rhombohedral Li<sub>5</sub>Ge<sub>7</sub>Sb<sub>15</sub>Se<sub>43</sub> in R3, No. 146; ML-r²SCAN+rVV10 and r²SCAN; hole Frohlich coupling 1.64
monoclinic Ca<sub>4</sub>SrRaBa<sub>2</sub>F<sub>16</sub> in Cm, No. 8; ML-r²SCAN; hole Frohlich coupling 19.2
hexagonal Ag<sub>2</sub>Rb<sub>13</sub>P<sub>5</sub> in P6<sub>3</sub>/mmc, No. 194; ML-r²SCAN; hole Frohlich coupling 4.5
triclinic Mo<sub>4</sub>Cu<sub>2</sub>TaYO<sub>16</sub> in P-1, No. 2; ML-r²SCAN; hole Frohlich coupling 3.9
rhombohedral SbYSe<sub>3</sub> in R-3, No. 148; ML-r²SCAN+rVV10 and r²SCAN; hole Frohlich coupling 1.45
monoclinic Bi<sub>4</sub>Te<sub>5</sub>O in Cm, No. 8; ML-r²SCAN+rVV10 and r²SCAN; hole Frohlich coupling 0.59
triclinic Ga<sub>2</sub>ZnSe<sub>2</sub>S<sub>2</sub> in P1, No. 1; ML-r²SCAN; hole Frohlich coupling 1.01
monoclinic CaSr<sub>2</sub>BaS<sub>4</sub> in P2/m, No. 10; ML-r²SCAN+rVV10 and r²SCAN; hole Frohlich coupling 2.43